1. TiOs2Si (#225): ML-DFT (r2SCAN) largest local moment 0.378 μ_B
2. NpIr2O6 (Pc): ML-r2SCAN+U largest local moment 2.45 μ_B